Estimates, from a fitted model

Columns: ML-estimated highest phonon frequency ω_max [cm-1]; ML-estimated volume per atom [Å³/atom]; ML-estimated bulk modulus K [gigapascals]; ML-estimated melting point [K]; ML-estimated ΔH_f [eV/atom]
EuFeGeO$_5$, 839 12.50 130 1700 -2.44
CuAg(SeO$_4$)$_2$, 929 13.37 38 730 -0.69
Ca2CoMoO6, 785 11.54 150 1800 -2.52
HI$_{0.6}$F$_{0.4}$, 2236 21.5 7.1 230 -0.69
hexagonal Ba$_{0.92}$Sr$_{0.08}$O [P6$_3$mc], 308 21.0 72 2000 -2.86
Tb$_{1.57}$Sb$_{0.43}$S$_3$, 345 22.5 68 1600 -1.87
K$_2$SnF$_6$, 576 15.23 26 980 -2.98
Er0.08Tm1.92Mn2O7, 717 10.88 210 2000 -2.94
BeAg2GeS4, 539 19.56 72 1200 -0.53
Ag$_2$Ba$_2$O$_{12}$Se$_3$, 855 15.45 55 1000 -1.43
Zn2Ge0.9Si0.1O4, 868 13.23 120 1700 -1.98
KAgN$_2$, 1487 19.56 25 680 0.16
Ca$_2$Cl$_2$O$_7$, 974 14.46 40 830 -1.29
HoNb$_3$WO$_{12}$, 988 12.68 140 1700 -2.88
Co$_{0.88}$Mn$_{0.12}$Se, 290 17.46 68 1200 -0.39
Tm$_2$BiBrO$_4$, 583 16.14 90 1700 -2.87